Neural-network predictions (not calculations):

R32 Ni3Se2(10-11) on P6/mmm YSi2(11-20), fit 2 was studied in ML-r²SCAN+rVV10 (remark: this method failed a lab check), where its work of separation equals 1.38 J/m².
SrO(100) on cubic C(111) was studied in ML-r²SCAN+rVV10 (remark: this method failed a lab check), where its work of separation equals 1.37 J/m².
MoP(0001) on Ag3AsSe3(11-20) was studied in ML-r²SCAN+rVV10 (remark: this method failed a lab check), where its work of separation equals 2.88 J/m².
Rh(111) on Sr2TiO4(001) was studied in ML-r²SCAN+rVV10 (remark: this method failed a lab check), where its work of separation equals 1.13 J/m².
Within ML-r²SCAN+rVV10, As2Se3(010) on BaCu2Se2(100) (remark: this method failed a lab check) is found to have a work of separation of 0.67 J/m².
Li(110) on BaNbO3(100) was studied in ML-r²SCAN+rVV10 (remark: this method failed a lab check), where its work of separation equals 1.58 J/m².
BaHBr(001) on MoSe2(0001) was studied in ML-r²SCAN+rVV10 (remark: this method failed a lab check), where its work of separation equals 0.24 J/m².
NiS(02-21) on Sb2S3(101) was studied in ML-r²SCAN+rVV10 (remark: this method failed a lab check), where its work of separation equals 0.51 J/m².
Within ML-r²SCAN+rVV10, Im-3m W(110) on P21/m HfS3(001) (remark: this method failed a lab check) is found to have a work of separation of 2.58 J/m².
Within ML-r²SCAN+rVV10, Ta2GaC(0001) on TiO2(112) [I41/amd] (remark: this method failed a lab check) is found to have a work of separation of 2.62 J/m².
Within ML-r²SCAN+rVV10, Ni3C(10-14) on cubic C(100) (remark: this method failed a lab check) is found to have a work of separation of 4.59 J/m².
TiTc(110) on SnSb2Te4(0001) was studied in ML-r²SCAN+rVV10 (remark: this method failed a lab check), where its work of separation equals 2.05 J/m².
BeSe(110) on BAs(110) was studied in ML-r²SCAN+rVV10 (remark: this method failed a lab check), where its work of separation equals 0.74 J/m².
Within ML-r²SCAN+rVV10, Ti3Al(0001) on MoSi2(101), lattice match 4 (remark: this method failed a lab check) is found to have a work of separation of 4.16 J/m².
Within ML-r²SCAN+rVV10, ZrSi2(001) on ZnSb2O6(101) (remark: this method failed a lab check) is found to have a work of separation of 2.59 J/m².
Within ML-r²SCAN+rVV10, monoclinic BiVO4(010) on RbLuS2(0001) (remark: this method failed a lab check) is found to have a work of separation of 0.42 J/m².
NiSi(001) on hexagonal Si3N4(10-10) was studied in ML-r²SCAN+rVV10 (remark: this method failed a lab check), where its work of separation equals 2.77 J/m².
Within ML-r²SCAN+rVV10, TaSe3(10-1) on MgAs4(100) (remark: this method failed a lab check) is found to have a work of separation of 0.33 J/m².
Fm-3m Co2MnSn(111) on P4/nmm ThOS(001), fit 2 was studied in ML-r²SCAN+rVV10 (remark: this method failed a lab check), where its work of separation equals 2.00 J/m².
TiAl(101) on Rh(110) was studied in ML-r²SCAN+rVV10 (remark: this method failed a lab check), where its work of separation equals 5.41 J/m².
Within ML-r²SCAN+rVV10, ThOSe(001) on YSe(100) (remark: this method failed a lab check) is found to have a work of separation of 1.09 J/m².
ScSb(100) on LiTaO3(11-20) was studied in ML-r²SCAN+rVV10 (remark: this method failed a lab check), where its work of separation equals 1.17 J/m².
PbO(100) on Cu2HgSiTe4(103) was studied in ML-r²SCAN+rVV10 (remark: this method failed a lab check), where its work of separation equals 0.23 J/m².
P63/mmc TiSe(10-10) on Fd-3m LiGa(100) was studied in ML-r²SCAN+rVV10 (remark: this method failed a lab check), where its work of separation equals 1.06 J/m².